Rough figures, taken from calculations and perturbed at random.

With exchange and correlation described by approximate hybrid DFT (HSE06), the trap depth Ec − Et (2+/0) for Ge on Zr's site next to a vacancy of O in monoclinic ZrO2 (P21/c) is 1.89 eV.
For a Hf-for-Al substitution in α-Al2O3, we find the approximate DFT (r2SCAN) trap level Et − Ev (+/0) to be about 6.5 eV.
We consider Ar_i diffusion in orthorhombic YF3 (q=0) (remark: In r2SCAN another form that isn't compact lies up to 0.2 eV below the one that the barrier counts from), for which the approximate hybrid DFT (HSE06) [0 1 0] migration barrier is 0.4 eV.
For a system consisting of a PdSe(001)/LaCuO2(01-12) stack, the approximate r2SCAN+rVV10 with HSE06 band edges electron barrier from the substrate into the film is -2.24 eV.
The predicted hole barrier from the first layer into the second layer for the InSb/CdTe0.6875Se0.3125 heterojunction grown on InSb(110), using approximate HSE06 with spin–orbit coupling, is 0.66 eV.
Approximate r2SCAN+rVV10 with HSE06 band edges puts the electron barrier from the substrate into the film for a BaBiO3(111)/CuAlTe2(110) stack at about -2.28 eV.
As for a Sc-for-Ti substitution neighboring an interstitial H atom in antiferrodistortive TiSrO3 (remark: sensitive to the host's soft mode; the perfect host can distort, which the reference lacks), the pair binding energy (positive = bound) for neutral pair from neutral constituents with approximate hybrid DFT (HSE06) comes out at about 2.9 eV.
The approximate DFT (r2SCAN) prediction for the solute segregation energy ΔE_seg referenced to a bulk-like site in Si of S incorporated on Ge or Si sites at the boundary between the Si0.5Ge0.5 layer and the underlying Si(110) (1.19×10¹⁴ per cm²) (remark: the alloy is an ordered stand-in) is about -0.1 eV.
We consider Al3In on amorphous HfSiO4 (remark: a learned potential made the glass), for which the approximate DFT (r2SCAN) unrelaxed W_sep is 1.10 J m-2.
The approximate r2SCAN+rVV10 functional places the work per unit area to separate the interface into two free surfaces for a cubic NbN(100)/Ba3As2O8(01-12) junction (remark: this method failed a lab check: work of separation) at 1.32 J m-2.
The approximate hybrid DFT (HSE06) data give the pair binding energy (positive = bound) for neutral pair from neutral constituents for a La-for-Ca substitution neighboring a Na-for-Ca substitution in cubic CaF2 (calcium fluoride) (No. 225) as about 7.80 eV.
Based on approximate hybrid DFT (HSE06), the metastable trap depth Ec − Et (2-/3-) for a missing Sr atom neighboring a missing Sr atom in antiferrodistortive TiSrO3 (remark: sensitive to the host's soft mode; the perfect host can distort, which the reference lacks) is estimated at 2.6 eV.
For the phosphorus dopant occupying silicon site 3 (surrounded by 4 Si) in atomic plane 5 of wide sample 4 of an amorphous Ti0.50(Si,Ge)0.50 contact to Si0.5Ge0.5, the ΔΦBn expected from approximate HSE06 with spin–orbit coupling is about -0.4 eV.
